Within ML-HSE06 + SOC, In0.75Ga0.25P/In0.4375Al0.1875Ga0.375As0.375P0.625 on InP(001) (remark: this method failed a lab check) is found to have a valence-band edge of the first layer above that of the second layer of -0.13 eV.

Within ML-r2SCAN+U and HSE06, Ti2Mn3Fe4PO17 [R3, rhombohedral] is found to have a high-frequency dielectric constant of 5.93.

CuAl(001) (C2/m)/KErS2(0001) (R-3m) was studied in ML-r2SCAN+rVV10 (remark: this method failed a lab check), where its interface separation energy equals 0.36 J/m².

Within ML-r²SCAN, a (110)-oriented surface of Zr2Nb3Pd2GaIn3 [Imm2, orthorhombic] is found to have an E_vac − E_F of 4.14 eV.